Rough figures, taken from calculations and perturbed at random.

Based on approximate HSE06 + SOC, the barrier height for electrons going from Al0.1875Ga0.8125As0.875P0.125 to Ge for the Al0.1875Ga0.8125As0.875P0.125/germanium interface, pseudomorphic on GaAs(110) (remark: this method failed a lab check: barrier for electrons) is estimated at 0.08 eV.
For the MgS0.375Se0.0625Te0.5625/Zn0.0625Cd0.9375Se0.75Te0.25 interface, pseudomorphic on GaSb(001), the barrier height for electrons going from MgS0.375Se0.0625Te0.5625 to Zn0.0625Cd0.9375Se0.75Te0.25 at the approximate HSE06 + SOC level of theory is about -1.6 eV.
Approximate HSE06 + SOC predicts the barrier height for electrons going from Al0.8125Ga0.1875P to GaAs0.0625P0.9375 for Al0.8125Ga0.1875P/GaAs0.0625P0.9375 on GaP(001) to be about 0.7 eV.
Approximate HSE06 + SOC predicts the barrier height for electrons going from Al0.375Ga0.625P to GaP for the AlGaP (37.5% Al)/gallium phosphide interface, pseudomorphic on GaP(001) to be about 0.5 eV.
The approximate HSE06 + SOC data give the barrier height for electrons going from Si0.9375Sn0.0625 to Si0.78125Ge0.21875 for the SiSn (6.25% Sn)/SiGe (21.875% Ge) interface, pseudomorphic on Si0.75Ge0.25(110) as 0.15 eV.
This section concerns the silicon/SiGe (15.625% Ge) interface, pseudomorphic on Ge(001), whose barrier height for electrons going from Si to Si0.84375Ge0.15625 in approximate HSE06 + SOC is 0.11 eV.
With exchange and correlation described by approximate dielectric-dependent hybrid + SOC, the barrier height for electrons going from Ba0.5Pb0.5TiO3 to BaTiO3 for the Ba0.5Pb0.5TiO3/barium titanate interface, pseudomorphic on BaTiO3(001) (remark: this method failed a lab check: barrier for electrons) is -0.2 eV.
The approximate HSE06 + SOC number for the barrier height for electrons going from AlSb to In0.6875Ga0.3125As0.8125Sb0.1875 of AlSb/In0.6875Ga0.3125As0.8125Sb0.1875 on GaSb(001) is about -1.3 eV.
Here the barrier height for electrons going from In0.75Al0.25P0.125Sb0.875 to InAs0.625Sb0.375 for the In0.75Al0.25P0.125Sb0.875/InAsSb (37.5% Sb) interface, pseudomorphic on InAs0.5Sb0.5(001) (remark: a layer has next to no gap) is given by approximate HSE06 + SOC as about -0.81 eV.
The approximate HSE06 + SOC data give the barrier height for electrons going from Ge to Si0.78125Ge0.21875 for the germanium/SiGe (21.875% Ge) interface, pseudomorphic on Si0.25Ge0.75(001) as -0.7 eV.
The predicted barrier height for electrons going from GaN to Al0.3125Ga0.6875N for the gallium nitride/AlGaN (31.25% Al) interface, pseudomorphic on GaN(10−10), using approximate HSE06 + SOC, is about 0.32 eV.
For the barrier height for electrons going from In0.0625Al0.5625Ga0.375N to Al0.875Ga0.125N for the In0.0625Al0.5625Ga0.375N/AlGaN (87.5% Al) interface, pseudomorphic on GaN(0001), the approximate HSE06 + SOC value is about 0.71 eV.
In the case of the magnesium selenide/HgZnSe (62.5% Hg) interface, pseudomorphic on InP(001), the barrier height for electrons going from MgSe to Hg0.625Zn0.375Se from approximate HSE06 + SOC is about -1.92 eV.
